Estimates, from a fitted model

Columns: ML-estimated band gap [eV]; ML-estimated highest Γ-point phonon frequency [cm-1]; ML-estimated static dielectric constant ε(0); ML-estimated volume per atom [Å³]
Er₀.₂₅Ho₀.₇₅H₃O₃ = 5.6, 3393, 12.8, 8.70
GeS0.2Se1.8 = 2.3, 374, 9.2, 27.2
RbNd₂CuSe₄ = 1.6, 193, 13.4, 27.6
Ta₂Rb₃SiS₁₁ = 2.3, 597, 8.9, 26.1
InBa₄SbAs₄O₁₇ = 3.9, 929, 10.2, 15.78
tetragonal La₃.₈Y₀.₂InSbS₉ [P4₁2₁2] = 2.1, 364, 21.6, 24.6
Mg₁.₉Sn₀.₁Pb = 0.07, 217, 27.8, 26.7
MoS₀.₁₇Se₁.₈₃ = 1.5, 402, 13.9, 19.85